Estimated by a model fitted to DFT

F migration by the vacancy mechanism in GaN (P63mc) (wurtzite, on N's site, paired with a vacancy of N, charge +1) was studied in ML-r2SCAN, where its migration barrier equals 3.93 eV.
Within ML-estimated HSE06, Co interstitial migration in rutile O2Sn (1+ charge state) is found to have a migration barrier of 0.53 eV.
Ge_{Zr}–Na_{Zr} in monoclinic HfO4Zr (No. 7) (an ordered alloy) was studied in ML-HSE06 (remark: shallow levels aren't counted), where its (-1/0) charge transition level above the VBM equals 0.93 eV.
N_{O}–Nb_{Mg} in B1 MgO was studied in ML-predicted HSE06 (remark: shallow levels aren't counted), where its (-1/0) charge transition level above the VBM equals 6.02 eV.